Approximate values from a learned model (not calculations).

[ML-r²SCAN+rVV10] Y₃SbSe₂ (P3̄m1): plasma frequency = 4.34 eV
[ML-r²SCAN] Nb₄SnN₂S (P6̄m2): plasma frequency = 4.90 eV
[ML-r²SCAN] Ca2AuSn2 (C2/m): plasma frequency = 3.17 eV
[ML-r²SCAN] LaScMn₁₀ intermetallic (Pmmm): plasma frequency = 1.90 eV
[ML-r²SCAN] magnesium rhodium zinc boride Mg₂Rh₅ZnB₂ (P4/mbm): plasma frequency = 4.53 eV
[ML-r²SCAN] TiWPt₆ intermetallic (P4/mmm): plasma frequency = 3.22 eV
[ML-r²SCAN] Ag2GaBi (R-3m): plasma frequency = 7.47 eV
[ML-r²SCAN] Zr2InAg4Ir2Pd2 (C2): plasma frequency = 3.51 eV
[ML-r²SCAN] Cd₃Ni₃Al intermetallic (Cmcm): plasma frequency = 4.79 eV
[ML-r²SCAN] Pt2SnSi (Pmmn): plasma frequency = 6.18 eV
[ML-r²SCAN] Ba₁₈Ca₂Zn₆Au₃ intermetallic (P4̄m2): plasma frequency = 1.47 eV
[ML-r²SCAN] TiTaNi₂ intermetallic (P4/mmm): plasma frequency = 5.31 eV
[ML-r²SCAN] TiCrAl (Imma): plasma frequency = 2.71 eV
[ML-r²SCAN, from the Fermi surface] AgZn3 (Pmmn): mean plasma frequency = 8.37 eV
[ML-r²SCAN] strontium palladium gold germanide SrPdAuGe₂ (P4/nmm): plasma frequency = 5.07 eV
[ML-r²SCAN] cobalt niobium sulfide CoNb₃S₆ (P6₃22): plasma frequency = 1.55 eV